Estimated by a model fitted to DFT

ML-estimated HSE06 predicts that the +1 state of F(C) diffusing via V(C) in SiC (4H) has a migration enthalpy of 3.88 eV.
surrogate HSE06 predicts that an extra H atom between lattice sites directly beside Te at a site normally held by O in HfZrO4 in Pc (an ordered alloy) (remark: shallow levels aren't counted) has a transition level above valence band (+3/+1) of 1.86 eV.
estimated HSE06 predicts that a vacant O site paired with Co at an interstitial site at nearest-neighbour distance in monoclinic HfO2 has an association energy for v_O(-1) + Co_i(-1) → v_O–Co_i(-2) of 1.24 eV.
ML-HSE06 gives an extra, interstitial C atom beside K at an Al site in wurtzite AlN a stabilization energy of the pair in K_Al(-1) + C_i(+1) → K_Al–C_i(0) of 3.11 eV.